ML-r²SCAN predicts that HfVWMo2 in P2_1/m, #11 has a R(650 nm) of 60.1 %. ML-r²SCAN predicts that BeIn2SiN4 in I-42m, #121 (for T = 300 K) has a lattice thermal conductivity including grain-boundary scattering (100 nm grains) of 13.3 W/m-K.